The ML-estimated highest Γ-point phonon frequency of NiAs3 is roughly 309 cm⁻¹. The ML-estimated highest Γ-point phonon frequency of Cd0.1Zn0.9Se is roughly 230 cm⁻¹. The ML-estimated highest Γ-point phonon frequency of KH2NO4 is roughly 2232 cm⁻¹. The ML-estimated highest Γ-point phonon frequency of KAs3 is roughly 314 cm⁻¹.